Machine-learning estimates, not calculations

bixbyite In2O3, one Mo atom in place of a host In atom as a nearest neighbour of Sr on the In sublattice | surrogate HSE06 | fixed-charge binding energy for Mo_In(+2) + Sr_In(-1) → Mo_In–Sr_In(+1) 0.95 eV
4H-SiC, B replacing a Si atom next to In at a Si site | estimated HSE06 | pair binding energy at total charge -1 0.48 eV
θ-Al2O3 (C2/m), Y_Al substitutional defect and a single Zn atom replacing Al side by side | ML-estimated HSE06 | binding energy (Fermi level at mid-gap) 0.08 eV
zinc-blende InP, Li at a site normally held by In immediately neighbouring substitutional N on the P site | ML-HSE06 | binding energy (positive if they attract) (Fermi level at mid-gap) 0.32 eV
monoclinic ZrO2 (P21/c), gallium atom occupying a zirconium site next to a chlorine atom at an interstitial site | ML-HSE06 | binding energy (positive if they attract) (between neutral defects) 2.66 eV
β-Ga2O3, first-neighbour pair formed by Mo on the Ga sublattice and one Ga atom in an interstitial position | ML-predicted HSE06 | binding energy (positive if they attract) (between neutral defects) 0.76 eV
rutile TiO2 (P42/mnm), nearest-neighbour configuration of an extra Fe atom between lattice sites and interstitial Co | ML-estimated HSE06 | binding energy (positive if they attract) (Fermi level at the host's own trapped hole's level) -0.24 eV
Ge-I, nearest-neighbor pair of a Ni_i interstitial and a copper interstitial | ML-predicted HSE06 | complex binding energy with E_F at mid-gap 0.11 eV
monoclinic HfO2 (P21/c), carbon replacing a hafnium atom paired with sulfur on the oxygen site | estimated HSE06 | binding energy (positive if they attract) (between neutral defects) 2.68 eV
diamond cubic Si (Fd-3m), first-neighbour pair formed by O at an interstitial site and the K interstitial | surrogate HSE06 | pair binding energy for a Fermi level at the conduction band's bottom 0.38 eV
α-quartz SiO2 (P3221), Se on O's site next to Y on Si's site | ML-predicted HSE06 | association energy for Se_O(0) + Y_Si(0) → Se_O–Y_Si(0) 2.18 eV
wurtzite GaN (P63mc), Mo_Ga-C_i complex | ML-predicted HSE06 | binding energy (positive if they attract) (Fermi level at the valence band's top) -2.21 eV
zinc-blende SiGe, Ag_Si-Sn_Ge complex, an ordered alloy | ML-HSE06 | binding energy for E_F pinned at mid-gap 0.2 eV
beta-Si3N4, nearest-neighbour configuration of the S-on-N substitution and an extra Li atom between lattice sites | estimated HSE06 | pair binding energy (S_N(+1) + Li_i(+1) → S_N–Li_i(+2)) -0.55 eV
bixbyite Sc2O3, Ta_Sc-V_O complex | ML-predicted HSE06 | binding energy of the +1 complex 0.67 eV
wurtzite AlN (P63mc), nearest-neighbour pair of one O atom in an interstitial position and a single Se atom replacing N | ML-predicted HSE06 | binding energy when E_F lies at the valence band's top 0.53 eV
2H-WS2 (P63/mmc), substitutional oxygen on the sulfur sublattice next to silicon in place of one tungsten atom | surrogate HSE06 | binding energy with the Fermi level at mid-gap 0.21 eV
hafnon, HfSiO4, complex of substitutional Y on the Hf site and one Ag atom in place of a host Si atom at nearest-neighbour separation | ML-HSE06 | binding energy of the neutral pair 0.89 eV
c-BN, I_N substitution next to Zn on the B site | ML-HSE06 | pair binding energy at total charge +1 1.94 eV
ceria (CeO2) (Fm-3m), interstitial Cu adjacent to a single Cu interstitial | surrogate HSE06 | binding energy (positive if they attract) (Cu_i(+2) + Cu_i(+3) → Cu_i–Cu_i(+5)) -0.39 eV
zinc-blende GaP, interstitial K next to substitutional Ca on the Ga site | estimated HSE06 | binding energy for E_F pinned at mid-gap 0.53 eV
2H-MoS2, complex of a nitrogen atom occupying a sulfur site and a fluorine interstitial | ML-predicted HSE06 | binding energy associated with N_S(0) + F_i(-1) → N_S–F_i(-1) 0.29 eV
zinc-blende GaAs (F-43m), F on As's site next to Ga on As's site | ML-estimated HSE06 | stabilization energy of the pair in F_As(0) + Ga_As(-2) → F_As–Ga_As(-2) 0.59 eV
zinc-blende AlAs, interstitial H directly beside an empty Al lattice site | ML-predicted HSE06 | Fermi-level-dependent binding energy at the conduction band's bottom 0.03 eV